However they are worded, all statements below give machine-learned estimates of the named method's results, not calculations or measurements. Some random noise has been added.

The value we adopt for the estimated r2SCAN segregation energy of Pd at an interstitial site at the interface between amorphous B0.9Hf0.1O1.55 and Si(001) (remark: an idealized interface; a learned potential made the glass) is -0.18 eV.
Q: What is the estimated r2SCAN segregation energy for an interstitial Co atom at the interface of Ta2Si (CuAl2 type) on Si(001) (remark: an idealized interface)? A: -2.39 eV.
Within the estimated r2SCAN approximation, the interfacial segregation energy for the H_i defect at the Si(001) face beneath a layer of amorphous Zr0.9Y0.1O1.95 (remark: an idealized interface; a learned potential made the glass) takes the value -0.6 eV.
Estimated r2SCAN predicts the solute segregation energy (energy with the dopant at its preferred interface site less that with it in the semiconductor) for the Ti2Ga3 (relaxed from COD 1522704)/Si(111) heterointerface hosting the Be_Si substitutional defect (remark: an idealized interface) to be -1.94 eV.
Estimated r2SCAN | an extra Au atom between lattice sites sitting between the Co film and the Ge(110) surface (remark: an idealized interface) | segregation energy per atom (most stable interface position minus a position inside the semiconductor) | -2.52 eV
